Task: estimate the ML-r2SCAN+rVV10 result for 37.9B₂O₃-34.5Sc₂O₃-27.6HfO₂ glass (mol%) (remark: a learned potential made the glass).
Answer: energy of formation -3.29 eV atom⁻¹

Task: estimate the ML-r²SCAN result for the (0 1 0) face of Ca₃MgNi₂PN₂F₃ (P2₁).
Answer: ionization energy 3.28 eV

Q: What does ML-r²SCAN give for Ca₅CuGa₄ (P4/mmm)?
A: The G is 26.1 GPa.

Task: estimate the ML-HSE06 result for Na3Tl(TeO3)2 (P-3).
Answer: estimated energy gap 3.63 eV

Task: estimate the ML-r²SCAN result for NaZr₄Cu₂AgF₂₂ (P1).
Answer: G 21.9 GPa

Q: What does ML-r2SCAN+rVV10 give for the TaVSe₃ bilayer (remark: this method failed a lab check)?
A: The work of separation is 0.339 J m⁻².

Task: estimate the ML-HSE06 result for Zn₃₅Sn(CN₂)₃₆ (I4̄2m).
Answer: estimated energy gap 3.67 eV

Q: What does ML-r²SCAN give for La₅Mg₁₀Cr₉In₆Se₄₀ (R3̄m)?
A: The formation energy per atom is -1.23 eV atom⁻¹.

Task: estimate the ML-r2SCAN+rVV10 result for P3̄m1 La₂O₂S(0001) grown on I4/mcm KInTe₂(211) (remark: this method failed a lab check).
Answer: work of separation 0.43 J m⁻²

Q: What does ML-r²SCAN give for MgBe₂ZnS₄ (Pnnm)?
A: The low-frequency dielectric constant is 8.0.

Task: estimate the ML-r2SCAN+rVV10 with HSE06 band edges result for monolayer PtTe2 on Pt3Sn(111) (remark: this method failed a lab check).
Answer: Schottky barrier height for electrons 0.86 eV

Q: What does ML-r2SCAN with hybrid band edges give for a-Ge₀.₉Mg₀.₁O₁.₉ on top of InSb (remark: a learned potential made the glass; this method failed a lab check)?
A: The ΔEc (insulator relative to the semiconductor) is 1.93 eV.

Task: estimate the ML-HSE06+SOC result for the In₀.₃₁₂₅Ga₀.₆₈₇₅P/ZnSe heterojunction, coherently strained to (001)-oriented ZnS₀.₇₅Te₀.₂₅ (remark: this method failed a lab check).
Answer: conduction band offset of the second layer with respect to the first layer -0.15 eV

Task: estimate the ML-r2SCAN+U result for Sr₂MnAlO₆ (P2₁/c).
Answer: G 96 GPa

Task: estimate the ML-r2SCAN+rVV10 result for single-layer GaTe in contact with TiTe₂.
Answer: rigid work of separation 0.24 J m⁻²

Q: What does ML-r²SCAN give for Sr₂Ge₁₁O₂₄ (P1)?
A: The hole eff. mass is 12.5 m_0.

Q: What does ML-r2SCAN+rVV10 give for amorphous Ag65S16Te19 (remark: a learned potential made the glass)?
A: The volumetric mass density is 7.71 g/cm³.

Q: What does ML-r²SCAN give for C8H6EuNO8 (P-1)?
A: The directionally averaged lattice thermal conductivity κl at 300 K for a monoisotopic composition (Peierls–Boltzmann equation, r2SCAN) is 1.66 W m⁻¹ K⁻¹.

Q: What does ML-r²SCAN give for NaHPbSe₃S₃ (C2/m)?
A: The hole eff. mass is 0.95 m_0.

Task: estimate the ML-r2SCAN+rVV10 result for 72.6GeO₂-18.5Ta₂O₅-8.9Nb₂O₅ glass (mol%) (remark: a learned potential made the glass).
Answer: modulus of elasticity 62 GPa

Task: estimate the ML-r²SCAN result for the (1 0 3) face of BaSr₁₂Ca₁₂Nb₂ (I4/mmm).
Answer: surface energy γ 0.45 J m⁻²

Task: estimate the ML-r2SCAN+U result for Ca₂Co₂NiO₇ (P1̄).
Answer: G 66 GPa

Task: estimate the ML-r2SCAN+rVV10 with HSE06 band edges result for Pa3̄ MgSe₂(110) deposited on Fd3̄m Si(110).
Answer: valence band offset of the film with respect to the substrate -0.94 eV

Q: What does ML-r²SCAN give for crystalline AgIr on amorphous HfO2 with 7 O/nm² between them (remark: a learned potential made the glass)?
A: The unrelaxed work of adhesion is 2.33 J m⁻².

Task: estimate the ML-r2SCAN and r2SCAN+rVV10 result for InAl2Sb3 (Cc).
Answer: ε∞ 11.2

Task: estimate the ML-r2SCAN+rVV10 result for lithium indium telluride (I4/mcm) (remark: without LO-TO splitting).
Answer: top zone-centre optical mode 287 1/cm

Q: What does ML-r2SCAN with HSE06 band edges give for a Se-site vacancy (V_Se) in NaPb₂LaSnSe₅ (P1) (remark: further charges may be stable)?
A: The trap level Et − Ev (0/−) is 1.10 eV.

Q: What does ML-r2SCAN+rVV10 give for the (1 0 1) face of Y₄CSb₂ (I4/mmm)?
A: The electron work function is 2.79 eV.

Task: estimate the ML-GGA-PBEsol result for Zr₃Ti₂Bi₃ (P6₃/mcm).
Answer: bulk resistivity at room temperature 127 μΩ·cm

Task: estimate the ML-r2SCAN+rVV10 with HSE06 band edges result for the Pa3̄ PdSb₂(100)/Pm3̄m CsPbF₃(100) contact (remark: this method failed a lab check).
Answer: Schottky barrier height for electrons 2.29 eV

Q: What does ML-r2SCAN+rVV10 with HSE06 band edges give for P4̄m2 AlInAs₂(001) [zincblende (100)] deposited on I4/m Ba₂CaWO₆(001)?
A: The valence band offset of the film with respect to the substrate is 2.73 eV.

Q: What does ML-r²SCAN give for the a-SiO₂/a-HfO₂ heterostructure with a ternary oxide interlayer of 50 cation% Ca and 50 cation% P (remark: a learned potential made the glass; this method failed a lab check; the HfO2 is largely crystalline)?
A: The change in threshold voltage is -0.561 V.